Estimates for ideal, clean interfaces

At the ML-r2SCAN+rVV10 level, Au(111) on top of Y₂Si₂O₇(111) (thortveitite structure) (remark: this method failed a lab check: a work of adhesion's change between two substrates) shows a work of separation of 0.65 J/m^2.
According to ML-r2SCAN+rVV10, RuB₂(110) grown on SrHBr(001) (remark: this method failed a lab check: work of separation) has a work of separation of 0.36 J/m^2.
According to ML-r2SCAN+rVV10, Mo(110) on top of CoO-terminated PtCoO₂(01−11) (delafossite structure) (remark: this method has passed no lab check, and failed one on pairs that react) has a work of separation of 3.66 J/m^2.
At the ML-r2SCAN+rVV10 level, Ti₃AlN(110) grown on NbIr(100) shows a work of separation of 5.67 J/m^2.
At the ML-r2SCAN+rVV10 level, Fm-3m Ir(111) on P63/mmc RhTe(10-10) shows a work of separation of 2.29 J/m^2.
At the ML-r2SCAN+rVV10 level, NiSi₂(111) grown on In(101) shows a work of separation of 1.3 J/m^2.
At the ML-r2SCAN+rVV10 level, R-3m Bi2Te2Se(0001) on P63/mmc MoS2(0001) shows a work of separation of 0.26 J/m^2.
According to ML-r2SCAN+rVV10, Ce(001) on top of KBr(001) (rock salt structure) (remark: this method failed a lab check: a work of adhesion's change between two substrates) has a work of separation of 0.36 J/m^2.